Predictions of a model fitted to DFT for possibly hypothetical materials (not calculations)

With ML-r2SCAN+rVV10 with HSE06 band edges, we obtain for I4/mmm Ba2PbO4(001) on I4/mmm Sr2ZnN2(001) a barrier height for holes going from Ba2PbO4 to Sr2ZnN2 of -2.06 eV.